{"formula": "AlSr2AsO6", "sg": "C2/m", "case": "Al antisite on the Sr site", "xc": "ML-DD-RSH-CAM", "remark": "further charges may be stable", "transition level above valence band (+1/0) [eV]": 4.53}
{"formula": "ZrCO4", "sg": "P-1", "case": "neutral Zr vacancy, Zr-rich", "xc": "ML-r²SCAN+rVV10", "formation energy [eV]": 15.66}
{"formula": "Ni3S4", "sg": "C2/m", "xc": "ML-r²SCAN", "mean linear thermal expansion at 300 K [ppm/K]": 11.9}
{"formula": "RuSr3OH6", "sg": "Pmm2", "xc": "ML-HSE", "estimated band gap [eV]": 3.50}
{"formula": "Mo6Tl3Mg2La3O28", "sg": "P-1", "xc": "ML-r²SCAN", "hole mass [m_e]": 12.8}
{"formula": "β-In0.5Al0.5GaO3/β-Ga0.75Al1.25O3 on β-Al0.25In0.25Ga1.5O3(001)", "xc": "an ML model of a dielectric-dependent hybrid+SOC", "remark": "this method failed a lab check", "hole barrier from the first layer into the second [eV]": 0.38}
{"formula": "BaLa gate on a-HfO2, interfacial oxygen 2 nm⁻²", "xc": "ML-r²SCAN", "remark": "a learned potential made the glass; this method failed a lab check", "effective work function [eV]": 3.25}
{"formula": "Ti3V2Si3", "sg": "Ibam", "case": "(101) face", "xc": "ML-r²SCAN", "work function [eV]": 3.96}
{"formula": "amorphous Ca31La69", "xc": "ML-r²SCAN", "remark": "a learned potential made the glass", "density [g/cm³]": 4.54}
{"formula": "Be3MgO4", "sg": "I-42m", "xc": "ML-HSE", "electronic permittivity": 2.88}
{"formula": "Ir3Sb gate on a-Al2O3, interfacial oxygen 2 nm⁻²", "xc": "ML-r²SCAN", "remark": "a learned potential made the glass", "unrelaxed work of separation [J/m²]": 1.22}
{"formula": "Ta3H32C32NCl4O6", "sg": "P-1", "xc": "ML-r²SCAN+rVV10", "hole mass [m_e]": 13.6}
{"formula": "Sn3AgCa3", "sg": "C2/m", "xc": "ML-r²SCAN", "plasma frequency [eV]": 2.58}
{"formula": "SrSnO3/KTaO3 on Ba0.5Sr0.5Hf0.25Sn0.75O3(001)", "xc": "an ML model of a dielectric-dependent hybrid+SOC", "remark": "this method failed a lab check", "hole barrier from the first layer into the second [eV]": -0.55}
{"formula": "amorphous Si0.81Mg0.19O0.724N0.724", "xc": "ML-r²SCAN", "remark": "a learned potential made the glass", "static dielectric constant": 7.6}
{"formula": "In(101) on Mg2SiO4(100) (olivine structure)", "xc": "ML-r²SCAN+rVV10 with HSE06 band edges", "electron barrier [eV]": 2.96}